Estimated by a model fitted to DFT

CdTe (space group F-43m), Re migration by the vacancy mechanism, zinc-blende, on Cd's site, paired with a vacancy of Cd, charge +1 | surrogate r2SCAN | migration barrier: 1.87 eV